Neural-network predictions for real and hypothetical materials (not calculations)

We ran ML-r²SCAN+rVV10 shifted to the HSE06 gap on Ge8H15AsO6 (space group P1) and found that its static refractive index n(0) is 1.84. When La3Mn4O12 (space group C2/c, no. 15) is calculated with ML-r²SCAN+U shifted to the HSE06 gap, the static refractive index n(0) is 2.54. We ran ML-r²SCAN+rVV10 shifted to the HSE06 gap on Cs3Mg2PaS6 (space group C2/m, no. 12) and found that its static refractive index n(0) is 2.14. When Rb8Tl4Ga2Sn9Pb (space group P-1) is calculated with ML-r²SCAN shifted to the HSE06 gap + SOC, the static refractive index n(0) is 3.81. When SrPt2TiO6 (space group R3) is calculated with ML-r²SCAN shifted to the HSE06 gap, the static refractive index n(0) is 2.86. We ran ML-r²SCAN shifted to the HSE06 gap on AgRuS4 (space group P-1, no. 2) and found that its static refractive index n(0) is 3.50. When Zn2AuGaSe4 (space group I-42m, no. 121) is calculated with ML-r²SCAN shifted to the HSE06 gap, the static refractive index n(0) is 2.75. We ran ML-r²SCAN shifted to the HSE06 gap on KCrWO6(NO3) (space group P21/c, no. 14) and found that its static refractive index n(0) is 1.91. When SnF4 (space group P42/mnm) is calculated with ML-r²SCAN+U+rVV10 shifted to the HSE06 gap, the static refractive index n(0) is 1.513. When C26H30N4O9 (space group C2, no. 5) is calculated with ML-r²SCAN+rVV10 shifted to the HSE06 gap, the static refractive index n(0) is 1.73. When C6H15Cl3N3Sc (space group P21/m, no. 11) is calculated with ML-r²SCAN+rVV10 shifted to the HSE06 gap, the static refractive index n(0) is 1.64. We ran ML-r²SCAN shifted to the HSE06 gap on CoW2S4 (space group C2/c) and found that its static refractive index n(0) is 3.95.